Predictions of a model fitted to DFT for possibly hypothetical materials:

[ML-DFT (r2SCAN)] Mg6Al2O (P6_3/mcm): estimated band gap Eg = 0.0 eV
[ML-DFT (r2SCAN)] ordered Ta1.5Nb4.5Au3O (P4/mmm): estimated band gap Eg = 0.0 eV